According to ML-r²SCAN+rVV10, Fe(110)/YB<sub>6</sub>(111) (calcium hexaboride structure) (remark: this method failed a lab check) has a W<sub>sep</sub> of 3.11 J/m^2. According to ML-r2SCAN, orthorhombic anhydrous calcium sulfate [Cmce] has a high-frequency dielectric constant ε<sub>∞</sub> (r2SCAN) of 2.58. According to ML-HSE06 + SOC, the interface of In<sub>0.125</sub>Al<sub>0.4375</sub>Ga<sub>0.4375</sub>As with AlSb grown on InAs(001) (remark: this method failed a lab check) has a valence-band edge of In<sub>0.125</sub>Al<sub>0.4375</sub>Ga<sub>0.4375</sub>As above that of AlSb of -0.17 eV. At the ML-r²SCAN with HSE06 band edges level, O-site N (NO) in monoclinic Na<sub>3</sub>Zn<sub>2</sub>SbO<sub>6</sub> [C2/m] (remark: further charges may be stable) shows a (0/1+) charge transition level above the VBM of 1.01 eV.